monolayer WSSe (S side down) on TiN(100); ML-r2SCAN+rVV10; unrelaxed separation energy per unit area 0.69 J m⁻²
Cd(0001)/monolayer PtTe₂ junction; ML-r2SCAN+rVV10; unrelaxed separation energy per unit area 0.57 J m⁻²
monolayer Bi2Se3 on CoSi2(110); ML-r2SCAN+rVV10; unrelaxed separation energy per unit area 1.50 J m⁻²
monolayer Bi2Te3 on Sn(100); ML-r2SCAN+rVV10; unrelaxed separation energy per unit area 0.40 J m⁻²